Estimates from a network trained on simulations for possibly hypothetical materials (not first-principles results)

compound; symmetry; case; functional; remark; result
B₂Te₂O₉; C2, #5; neutral boron-site vacancy, B-rich; ML-r2SCAN+rVV10; -; formation energy 9.45 eV
CdAu2GeS4; Pna21; interstitial H; ML-r2SCAN+rVV10 with HSE06 band edges; further charges may be stable; transition level above valence band (0/-1) 1.62 eV
Ba₂AuGa₆; Fm3̄m, #225; -; ML-r²SCAN; -; plasma frequency 4.46 eV
Pnnm FeAs2(101) on Pm-3m KZnF3(100); -; -; ML-r2SCAN+rVV10; this method failed a lab check; work of separation 0.79 J/m²
VSb2; Pnnm; -; ML-r2SCAN+rVV10; -; estimated band gap 0.00 eV
ML MoSi₂N₄ contacted by Tl(101̄0); -; -; ML-r2SCAN+rVV10; -; unrelaxed work of separation 0.30 J/m²
amorphous Si0.87Ti0.13O1.45N0.36; -; -; ML-r²SCAN; a learned potential made the glass; formation energy -2.49 eV/atom
Pnma Sr₂Ge(100) deposited on P6₃/mmc BN(0001); -; -; ML-r2SCAN+rVV10; this method failed a lab check; work of separation 0.29 J/m²
Hf₃C₂N(011̄2); P3̄m1, #164; -; ML-GGA-PBEsol; -; work function 3.22 eV
EuSiN₄; I4₁md, #109; -; ML-r2SCAN+U; -; plasma frequency 0.67 eV
P4/mmm Ba₂Nb₅O₉(001)/R3̄ NiTiO₃(0001) stack; -; -; ML-r2SCAN+rVV10 with HSE06 band edges; this method failed a lab check; electron barrier 0.88 eV
monolayer BiOBr on PdBi2; -; -; ML-r2SCAN+rVV10; -; unrelaxed work of separation 0.28 J/m²